These calculated values have been blurred a little, so none is exact.

The approximate HSE06 hybrid DFT number for the binding energy (positive if they attract) (between neutral defects) of a substitutional gallium impurity paired with a substitutional nitrogen impurity in Ge is 1.34 eV.
The predicted segregation energy per defect for the C-decorated (10-12) grain boundary of Ru (interstitial site no. 1), using approximate LDA (Quantum ESPRESSO, on a learned potential's structure, mesh ang: 32), is about -0.2 eV.
Our approximate HSE06 hybrid DFT estimate of the binding energy (positive if they attract) (between neutral defects) for a nitrogen-on-carbon substitution paired with an oxygen-on-carbon substitution in 4H-SiC is about 0.61 eV.
The entry for the WSe2/ZrNI vdW heterojunction (remark: this method failed a lab check: barrier for holes) records the approximate r2SCAN+rVV10 with HSE06 band edges hole barrier from the lower sheet into the upper as about -0.5 eV.
With approximate HSE06 hybrid DFT, the transition level below conduction band (0/-2) for an oxygen-on-nitrogen substitution paired with a silicon-on-boron substitution in h-BN (P6_3/mmc, hexagonal) (remark: O_N–Si_B(-2) may not be converged) is -0.05 eV.
In the approximate r2SCAN meta-GGA description of a boron-on-silicon substitution paired with a nitrogen monovacancy in sinoite (Si2N2O) (remark: B_Si–v_N can rearrange into a lower defect; v_N can rearrange into a lower defect), the binding energy (positive if they attract) (B_Si(-1) + v_N(+1) → B_Si–v_N(0)) is about 3.13 eV.
Based on approximate HSE06 hybrid DFT, the binding energy (positive if they attract) (between neutral defects) for a carbon-on-oxygen substitution paired with a lanthanum-on-hafnium substitution in monoclinic HfZrO4 (Pc, monoclinic, modeled as an ordered alloy) is estimated at 2.69 eV.
Applied to Zn substituting for Al, Ga or In at the In0.5Al0.5As/In0.5Ga0.5As(001) interface (1.44×10¹⁴ cm⁻²), approximate r2SCAN meta-GGA gives the energy relative to the main interface site (in place of In, in the fourth atomic layer of In0.5Ga0.5As) as about 0.02 eV.
The approximate r2SCAN+rVV10 with HSE06 band edges functional places the conduction offset (film less substrate) for Fm-3m SnTe(100) on Aea2 Si2CN4(100) at -2.89 eV.
If you need the activation energy of diffusion for V_Pt-mediated Mn_Pt diffusion in Pt (remark: In r2SCAN the guest polarises the host, so that the supercell has 16 Bohr magnetons at the lowest form, and 8 at the saddle), approximate r2SCAN meta-GGA gives about 1.8 eV.
This section concerns a fluorine-on-oxygen substitution paired with a fluorine-on-oxygen substitution in zircon-type HfSiO4 (remark: F_O–F_O(0) has rearranged away from the named sites; the host may rearrange around F_O–F_O(0)), whose binding energy (positive if they attract) (between neutral defects) in approximate HSE06 hybrid DFT is 3.02 eV.
The approximate r2SCAN meta-GGA result for the segregation energy (from the interior of Si0.5Ge0.5) of Pb substituting for Ge or Si at the Si0.5Ge0.5/Si(001) heterointerface (1.69×10¹⁴ cm⁻²) (remark: the alloy is an ordered stand-in) is about -0.04 eV.
With exchange and correlation described by approximate r2SCAN+rVV10 with HSE06 band edges, the hole barrier for monolayer HfS2 on TaC(100) (remark: this method failed a lab check: a barrier's change between two contacts, against spectra) is about 1.97 eV.
In this work, the lowest energy found relative to the nearest pair (charge 0, 3.64 Å apart) for Mg on Al's site next to S on N's site in wurtzite AlN (P63mc) at the approximate r2SCAN meta-GGA level is about 0.1 eV.
Note on an aluminum-on-hafnium substitution paired with an yttrium-on-hafnium substitution in ferroelectric orthorhombic HfO2: binding energy (positive if they attract) (between neutral defects) with approximate HSE06 hybrid DFT is about 1.48 eV.
The entry for a boron-on-aluminum substitution paired with an oxygen-on-nitrogen substitution in AlN records the approximate HSE06 hybrid DFT binding energy (positive if they attract) (between neutral defects) as about 1.17 eV.
The approximate r2SCAN+rVV10 with HSE06 band edges number for the conduction offset (film less substrate) of P63mc GaN(11-20) on Pa-3 FeS2(100) is 0.83 eV.
Approximate r2SCAN meta-GGA segregation energy (from the interior of Si) for Ga substituting for Ge or Si at the Ge/Si(001) heterointerface (1.69×10¹⁴ cm⁻²): -0.59 eV.
